Estimates for ideal, clean interfaces

1. tetragonal Pd₄Se (110)/fcc Cu (111): ML-r2SCAN+rVV10 work per unit area to separate the interface into two free surfaces 3.3 J/m^2
2. cubic YIr₂ (110)/orthorhombic Ca₃AsN (100): ML-r2SCAN+rVV10 (remark: this method failed a lab check: work of separation) work per unit area to separate the interface into two free surfaces 2.2 J/m^2
3. tetragonal Zr₃Te (100)/tetragonal Rb₂HgO₂ (001): ML-r2SCAN+rVV10 (remark: this method failed a lab check: work of separation) work per unit area to separate the interface into two free surfaces 1.5 J/m^2
4. I4/mcm CoSn2(101) on R-3m AgScO2(01-12): ML-r2SCAN+rVV10 (remark: this method failed a lab check: work of separation) work per unit area to separate the interface into two free surfaces 0.8 J/m^2
5. orthorhombic LaScO₃ (001)/orthorhombic Sr₂Nb₂O₇ (010): ML-r2SCAN+rVV10 work per unit area to separate the interface into two free surfaces 1.2 J/m^2
6. tetragonal Nb₃B₂ (110)/orthorhombic Y₃Ge₅ (010): ML-r2SCAN+rVV10 work per unit area to separate the interface into two free surfaces 2.8 J/m^2
7. I4/mcm Mo2B(101) on P4/mmm MnPt(001): ML-r2SCAN+rVV10 work per unit area to separate the interface into two free surfaces 4.6 J/m^2
8. cubic NdB₆ (111)/hexagonal Hf₂S (0001): ML-r2SCAN+rVV10 work per unit area to separate the interface into two free surfaces 3.4 J/m^2
9. cubic TiIr₃ (100)/hexagonal Hf₅Si₃ (10-10): ML-r2SCAN+rVV10 work per unit area to separate the interface into two free surfaces 6 J/m^2
10. P63/mmc Ru(0001) on I4/mmm Pt2Si(100): ML-r2SCAN+rVV10 work per unit area to separate the interface into two free surfaces 4.1 J/m^2
11. hexagonal MgB₂ (0001)/tetragonal CuAl₂ (110): ML-r2SCAN+rVV10 work per unit area to separate the interface into two free surfaces 3.8 J/m^2
12. tetragonal ZrH₂ (112)/trigonal La₂O₂Se (01-11): ML-r2SCAN+rVV10 (remark: this method failed a lab check: work of separation) work per unit area to separate the interface into two free surfaces 1.3 J/m^2
13. hexagonal Nb₃Te₄ (10-10)/cuprite Cu₂O (110): ML-r2SCAN+rVV10 (remark: this method failed a lab check: work of separation) work per unit area to separate the interface into two free surfaces 1.7 J/m^2
14. fcc Pd (110)/orthorhombic LiC (011): ML-r2SCAN+rVV10 (remark: this method failed a lab check: work of separation) work per unit area to separate the interface into two free surfaces 2 J/m^2
15. cubic CoGa (111)/cubic Ca (111): ML-r2SCAN+rVV10 work per unit area to separate the interface into two free surfaces 3.1 J/m^2
16. hexagonal Sr (0001)/orthorhombic PtGe (001): ML-r2SCAN+rVV10 work per unit area to separate the interface into two free surfaces 2.1 J/m^2
17. D022 NbGa₃ (001)/rhombohedral LiPb (01-12): ML-r2SCAN+rVV10 work per unit area to separate the interface into two free surfaces 1.6 J/m^2
18. fcc Pd (100)/tetragonal AgGaSe₂ (101): ML-r2SCAN+rVV10 (remark: this method failed a lab check: work of separation) work per unit area to separate the interface into two free surfaces 2 J/m^2
19. cubic V₃Sb (110)/orthorhombic Co₂Si (100): ML-r2SCAN+rVV10 work per unit area to separate the interface into two free surfaces 6 J/m^2
20. P-3m1 Ta2C(01-11) on Pnma LaGaO3(110): ML-r2SCAN+rVV10 (remark: this method failed a lab check: work of separation) work per unit area to separate the interface into two free surfaces 2 J/m^2
21. I4/mcm Mo2B(001) on Fd-3m MgAl2O4(100): ML-r2SCAN+rVV10 (remark: this method failed a lab check: work of separation) work per unit area to separate the interface into two free surfaces 2.7 J/m^2
22. P63/mmc Co(10-11) on Fm-3m CoSi2(111): ML-r2SCAN+rVV10 work per unit area to separate the interface into two free surfaces 3.9 J/m^2
23. L12 NbIr₃ (100)/monoclinic Pt₅Se₄ (001): ML-r2SCAN+rVV10 work per unit area to separate the interface into two free surfaces 3 J/m^2
24. tetragonal Hf₂Si (001)/α-V₃S (100): ML-r2SCAN+rVV10 work per unit area to separate the interface into two free surfaces 4 J/m^2